Estimated by a model fitted to DFT

Crystal  Theory  Work of interfacial separation [J/m^2]
Fm-3m Au(100) on P63/mmc NiSb(10-10)  surrogate r²SCAN+rVV10  1.7
IrGe(001) (Pnma)/thulium(10-10) (P6₃/mmc)  surrogate r²SCAN+rVV10  4.44